README: all listed values are machine-learned estimates of what the stated method would give and should not be cited as calculations or measurements. Some random noise has been added.

Surrogate r2SCAN meta-GGA | Ru(0001) on rhombohedral perovskite-type LaAlO3(10-10) with a sheet density of 7.1e14 N atoms per cm² between them (remark: not checked against measurements) | relaxed adhesion energy (work per area to split the interface, minimized over which surface keeps the impurity) | 0.79 J/m^2
In the case of a vacancy decorated with one Te and two Zn on adjacent substitutional sites in germanium (Ge), the total association energy (energy released when the vacancy and all dopants come together, all species neutral) from surrogate HSE06 hybrid DFT is 4.4 eV.
As for a C–F defect pair (C_i–F_O) in hafnon (HfSiO4), the E_bind (neutral pair from neutral constituents, positive if bound) with surrogate HSE06 hybrid DFT comes out at 3.1 eV.
The relaxed separation energy per unit area that surrogate r2SCAN+rVV10 assigns to the W(110)/TaN(110) (rock salt type) interface with F at a coverage of 0.83 ML (remark: this method has passed no lab check, and failed one on pairs that react) is about 0.6 J/m^2.
In surrogate HSE06 hybrid DFT, the binding energy of the complex (isolated defects minus complex) for neutral pair from neutral constituents associated with vanadium at an interstitial site neighboring cobalt at an interstitial site in diamond cubic Si (#227) is about 1.02 eV.
Turning to the Auᵢ–Sc(Si) center in diamond cubic Si (Fd-3m, no. 227), the surrogate HSE06 hybrid DFT association energy (neutral pair from neutral constituents, isolated defects minus complex) amounts to 2.79 eV.
Applied to a vacancy of Si next to interstitial Co in diamond cubic Si (Fd-3m), surrogate HSE06 hybrid DFT gives the binding energy (positive if they attract) (between neutral defects) as about 3.8 eV.
For the pair binding energy (neutral pair from neutral constituents, > 0 is attractive) for a defect pair of interstitial Ni and interstitial H in 2H-tungsten diselenide, the surrogate HSE06 hybrid DFT value is 0.9 eV.
Estimated pair binding strength (energy by which the neutral pair lies below its separate neutral constituents) for the Ta adatom paired with Si occupying one Mo site at nearest-neighbour distance in ML MoTe2 (surrogate HSE06 hybrid DFT): 2.7 eV.
Going by surrogate HSE06 hybrid DFT, the binding energy Eb (neutral defects, positive means attraction) for a vacancy–chromium defect pair (Va(O)–Cr(Zn)) in zinc oxide should be 0.0 eV.
Estimated minimum segregation energy (interface minus semiconductor interior, at the most favourable site) for the B0.9Hf0.1O1.55/Si(100) interface with an interstitial Hf atom (remark: an idealized interface; a learned potential made the glass) (surrogate r2SCAN meta-GGA): -1.0 eV.
